# Approximate values from a learned model for possibly hypothetical materials

Task: estimate the ML-r²SCAN+rVV10 with HSE06 band edges result for a K(100) (Im3̄m) contact on MgMoN₂(101̄4) (P6₃/mmc) (remark: this method failed a lab check).
Answer: Φ_Bn 1.19 eV

Q: What does ML-r²SCAN+U and HSE06 give for Cu₁₄ZnFeO₁₆ in Pmmm?
A: The ε_s is 10.5.

Q: What does ML-r2SCAN give for NaNd₂NbO₆ in P2₁/c?
A: The bulk modulus B is 119 GPa.

Q: What does ML-PBEsol+U give for CaMgTi₂O₆ in Pmc2₁ (remark: without LO-TO splitting)?
A: The highest phonon wavenumber at q = 0 (without LO–TO splitting) is 810 cm⁻¹.

Q: What does ML-r2SCAN give for Ba₁₃La₂Si₁₆O₄₈ in R3m?
A: The ε_s is 10.6.

Task: estimate the ML-r2SCAN result for amorphous Si68Zn25Ga7 oxide (remark: a learned potential made the glass).
Answer: static dielectric constant 5.61

Q: What does ML-r2SCAN give for amorphous B14Sb28In11Te47 (remark: a learned potential made the glass)?
A: The static dielectric constant is 31.3.

Q: What does ML-r²SCAN+rVV10 with HSE06 band edges give for the MgCl₂(0001) (P3̄m1)/InVO₄(010) (Cmcm) interface?
A: The valence band step from InVO₄ to MgCl₂ is 0.89 eV.

Q: What does ML-r2SCAN give for the (011) surface of Li3IrF12 in P-1 (from the bulk band edges)?
A: The IP is 9.20 eV.

Task: estimate the ML-r2SCAN result for a (011̄4)-oriented Zr₃IrCu₂ surface in P3̄m1.
Answer: surface formation energy 1.70 J/m2

Task: estimate the ML-r2SCAN result for FeCo₄PtRh₄ in C2/m.
Answer: E_f -0.03 eV atom⁻¹

Task: estimate the ML-r2SCAN result for ScSi on CdS(10-10).
Answer: interfacial energy per unit area (γ_int) -1.16 J/m2

Q: What does ML-r²SCAN+rVV10 give for a film of In(110) (I4/mmm) on CsCuO(110) (Cmcm) (remark: this method failed a lab check)?
A: The interfacial work of separation is 0.34 J/m2.

Q: What does ML-r2SCAN give for a (103)-oriented Cr₂TeSe₂ surface in Immm?
A: The vacuum work function is 5.06 eV.

Q: What does ML-r2SCAN give for Cu₃Se₈ in R3̄?
A: The bulk modulus B is 54 GPa.

Task: estimate the ML-r2SCAN result for CoBiVTe₃ in P6̄m2.
Answer: estimated band gap 0.00 eV

Task: estimate the ML-r²SCAN+rVV10 with HSE06 band edges result for a WSi₂(001) (I4/mmm) contact on Ca₃WO₆(101̄) (P2₁/c) (remark: this method failed a lab check).
Answer: Φ_Bn 0.59 eV

Task: estimate the ML-r²SCAN+rVV10 with HSE06 band edges result for a CuS₂(110) (Pa3̄) contact on BiFeO₃(112̄0) (R3c) (remark: this method failed a lab check).
Answer: Φ_Bn 1.40 eV

Task: estimate the ML-HSE06+D3 result for a neutral Te vacancy in LiTlTe2 in I-42d (Te-rich).
Answer: defect formation enthalpy ΔH_f 1.44 eV

Q: What does ML-r²SCAN with HSE06 band edges give for the point defect Sb_Sn in Be₂SnSiP₄ in I4̄ (defect formation energy minimized over growth conditions) (remark: further charges may be stable)?
A: The defect formation energy at mid-gap is 0.85 eV.

Task: estimate the ML-r²SCAN+rVV10 result for a (100)-oriented O₂Te surface in C2.
Answer: IP 6.06 eV

Q: What does ML-r²SCAN+U give for LaMnF₆ in C2/c?
A: The E_f is -3.62 eV atom⁻¹.

Q: What does ML-r2SCAN give for Sc₄Mg₃Zr in P4/mmm?
A: The bulk modulus B is 55 GPa.

Q: What does ML-r²SCAN+rVV10 give for Ba₂BS₆ in P2₁/c?
A: The effective hole mass is 4.8 m_0.